Machine-learning estimates for possibly hypothetical materials

ML-r2SCAN+rVV10 run on CsKMg2N2 (space group P4mm) finished: mean electron mass = 0.31 m_e
ML-r2SCAN+rVV10 with HSE06 band edges run on Pm-3m KZnF3(100) on Pm-3m SrZrO3(110), fit 2 finished: valence offset (film less substrate) = -2.09 eV
ML-r2SCAN run on ZnRuF₄ (space group Pmma, orthorhombic) (remark: without LO-TO splitting) finished: top optical phonon = 544 cm-1
ML-r2SCAN run on Y₅Ho₂Zr₂Zn₅ (space group P321, trigonal) (remark: 4f levels left out) finished: predicted band gap = 0.00 eV
ML-r2SCAN run on non-crystalline Al-Sc-O-N (cation ratio Al:Sc = 91:9, N/(N+O) = 0.11) (remark: a learned potential made the glass) finished: formation energy = -2.93 eV/atom
ML-r2SCAN run on Nb₄Cu₄N₃ (space group R3̄m, rhombohedral) finished: shear modulus = 90 GPa
ML-r2SCAN+rVV10 run on BaSrZnAs₂ (space group P6₃/m, hexagonal), temp. 300 K finished: isotopically pure lattice thermal conductivity = 1.79 W/(m K)
ML-r2SCAN run on TmMgAgLa (space group F4̄3m, cubic), neutral point defect V(Mg), Mg-rich finished: defect formation energy = 1.07 eV
ML-HSE06 run on Ag₂VO(P₂O₇) (space group P2₁/c, monoclinic), (010) face, from the bulk band edges finished: ionization energy = 7.26 eV
ML-r2SCAN+rVV10 run on Bi₂TeO₆ (010)/CaTiO₃ (010) interface, fit 3 (remark: this method failed a lab check) finished: work of separation = 1.95 J/m²
ML-HSE06+SOC run on Al₀.₃₇₅Ga₀.₆₂₅As₀.₉₃₇₅P₀.₀₆₂₅/GaP₀.₁₈₇₅As₀.₈₁₂₅ heterojunction, pseudomorphic on AlAs(001) (remark: this method failed a lab check) finished: hole barrier from the first layer into the second = -0.19 eV
ML-r2SCAN run on NMn5Ge2 (space group I41/amd), (001) surface finished: surface energy = 1.06 J/m2
ML-r2SCAN run on CoB (space group Pnma), (001) surface finished: work function = 4.90 eV
an ML model of a calculation of effective masses (r2SCAN on HSE06's structure, without spin-orbit coupling) run on RbLuBeS₃ (space group Cmcm, orthorhombic) finished: mean hole mass = 0.82 mₑ
ML-r2SCAN+rVV10 run on CaMoO₄ (001)/Rb₂Te (111) interface (remark: this method failed a lab check) finished: work of separation = 0.26 J/m²
ML-r2SCAN run on CoRh2PtAl4 (space group P31m) finished: plasma frequency = 4.44 eV